ML estimates for possibly hypothetical materials (not simulated directly):

BeO (space group P63mc), Cu on Be's site by ML-r²SCAN with HSE06 band edges (remark: further charges may be stable) -> (+/0) charge transition level above the VBM 1.5 eV
magnesium hafnate (space group Pbam, no. 55), Al$_{\mathrm{Mg}}$ by ML-HSE06 (remark: further charges may be stable) -> (+/0) charge transition level above the VBM 5.3 eV
InMg$_{2}$CuS$_{4}$ (space group I$\bar{4}$2m, no. 121), Ga$_{\mathrm{In}}$ by ML-HSE06 (remark: further charges may be stable) -> (+/0) charge transition level above the VBM 0.0 eV
Sr3Al3Ge2SbO14 (space group P321), Cd on Ge's site by ML-r²SCAN with HSE06 band edges (remark: further charges may be stable) -> (+/0) charge transition level above the VBM 1.2 eV
barium metatantalate (space group P4/mmm, no. 123), F$_{\mathrm{O}}$ by ML-r²SCAN with HSE06 band edges (remark: further charges may be stable) -> (+/0) charge transition level above the VBM 3.7 eV
strontium sulfide (space group Fm$\bar{3}$m, no. 225), La$_{\mathrm{Sr}}$ by ML-r²SCAN+rVV10 with HSE06 band edges (remark: further charges may be stable) -> (+/0) charge transition level above the VBM 3.4 eV
Sr2NF (space group Fd-3m), Ti on N's site by ML-HSE06 (remark: further charges may be stable) -> (+/0) charge transition level above the VBM 1.8 eV
Be2CdFeHg2Te6 (space group Cmc21), interstitial Hg by ML-HSE06 (remark: further charges may be stable) -> (+/0) charge transition level above the VBM 0.7 eV
In$_{5}$AgS$_{8}$ (space group F$\bar{4}$3m, no. 216), Sr$_{\mathrm{Ag}}$ by ML-r²SCAN with HSE06 band edges (remark: further charges may be stable) -> (+/0) charge transition level above the VBM 0.9 eV
ordered MgSn$_{0.5}$Ge$_{0.5}$N$_{2}$ (space group Pmn2$_{1}$, no. 31), Mo$_{\mathrm{Mg}}$ by ML-HSE06 (remark: further charges may be stable) -> (+/0) charge transition level above the VBM 2.7 eV
V$_{2}$O$_{11}$Se$_{2}$ (space group C2/c, no. 15), F$_{\mathrm{O}}$ by ML-DD-RSH-CAM (remark: further charges may be stable) -> (+/0) charge transition level above the VBM 2.1 eV
TeHgSi$_{2}$As$_{4}$ (space group I$\bar{4}$, no. 82), Tb$_{\mathrm{Hg}}$ by ML-HSE06 (remark: further charges may be stable; 4f levels left out) -> (+/0) charge transition level above the VBM 0.9 eV
Al$_{2}$Ba$_{2}$O$_{5}$ (space group Pca2$_{1}$, no. 29), Ti$_{\mathrm{Al}}$ by ML-HSE06 (remark: further charges may be stable) -> (+/0) charge transition level above the VBM 4.2 eV
Cu$_{3}$PSe$_{3}$S (space group Cm, no. 8), Mg$_{\mathrm{Cu}}$ by ML-r²SCAN with HSE06 band edges (remark: further charges may be stable) -> (+/0) charge transition level above the VBM 1.1 eV
MgWO4 (space group P2/c), N on O's site by ML-r²SCAN with HSE06 band edges (remark: further charges may be stable) -> (+/0) charge transition level above the VBM 1.7 eV
ordered Sc$_{0.125}$Ga$_{0.875}$N (space group Cm, no. 8), Ni$_{\mathrm{Sc}}$ by ML-HSE06 (remark: further charges may be stable) -> (+/0) charge transition level above the VBM 0.1 eV